ML estimates for known or invented materials

compound & space group & case & theory & remark & result \\
\hline
Mg2HfO4 & C2/m & Nb on Hf's site & ML-hybrid DFT (HSE06) & further charges may be stable & transition level above valence band (0/-1) 4.84 eV \\
Ba6V12O35(O2) & P1 & - & ML-DFT (r2SCAN) & - & static dielectric constant 14.0 \\